# Predictions of a model fitted to DFT for known or invented materials (not first-principles results)

Calculations on the (11-20) surface of CaTiTeS6 (P312) (from the bulk band edges) with ML-r2SCAN yield an ionization potential (IP) of 6.22 eV. Calculations on the (101) surface of Ag2HfSiO5 (No. 129) (from the bulk band edges) with ML-r2SCAN yield an ionization potential (IP) of 5.99 eV. Calculations on the (001) surface of Ca3AlYS7 (No. 4) (from the bulk band edges) with ML-r2SCAN yield an ionization potential (IP) of 5.12 eV. Calculations on the (100) surface of β-K2SO4-type Rb2CoCl4 (from the bulk band edges) with ML-HSE06 yield an ionization potential (IP) of 6.80 eV. With ML-HSE06, we obtain for the (001) surface of MgIn3Cu2Te3S3 (No. 2) (from the bulk band edges) an ionization potential (IP) of 5.41 eV. With ML-HSE06, we obtain for the (1-10) surface of La6AmO12 (P1) (from the bulk band edges) an ionization potential (IP) of 5.83 eV. With ML-r2SCAN, we obtain for the (100) surface of Zn8InGa3Ag4Se16 (No. 82) (from the bulk band edges) an ionization potential (IP) of 5.89 eV. Calculations on the (001) surface of LiCuAlBS4 (Pc) (from the bulk band edges) with ML-r2SCAN+rVV10 yield an ionization potential (IP) of 5.88 eV. With ML-HSE06, we obtain for the (101) surface of Sn3TiO8 (No. 2) (from the bulk band edges) an ionization potential (IP) of 8.79 eV. With ML-r2SCAN, we obtain for the (101) surface of Ba4CuIr2O9 (P1) (from the bulk band edges) an ionization potential (IP) of 2.70 eV. With ML-r2SCAN, we obtain for the (102) surface of LaBOSe (P4/nmm) (from the bulk band edges) an ionization potential (IP) of 3.75 eV. With ML-r2SCAN, we obtain for the (20-1) surface of SrCuSbOTe2 (No. 11) (from the bulk band edges) an ionization potential (IP) of 4.60 eV.